Machine-learning estimates, not calculations

Pm-3m PrB6(111) on Pbcn MgNb2O6(100) by surrogate r²SCAN+rVV10 (remark: this method failed a lab check: work of separation) => work of separation 0.98 J/m²